At the ML-r2SCAN+rVV10 with HSE06 band edges level, the LiF(100) [Fm-3m]/KBrO3(11-20) [R3m] interface shows a valence band offset ΔE_v (positive if lower in the substrate) of -1.98 eV.
According to ML-r2SCAN+rVV10 with HSE06 band edges, C2/m Zn2V2O7(021) on Fm-3m Li2O(111) has a valence band offset ΔE_v (positive if lower in the substrate) of -2.05 eV.
At the ML-r2SCAN+rVV10 with HSE06 band edges level, R3c LiTaO3(11-20) on P4/nmm CaHCl(001) shows a valence band offset ΔE_v (positive if lower in the substrate) of -1.61 eV.
At the ML-r2SCAN+rVV10 with HSE06 band edges level, Fm-3m Rb2PtCl6(110) on Pnma Ca2Si(011) shows a valence band offset ΔE_v (positive if lower in the substrate) of -2.34 eV.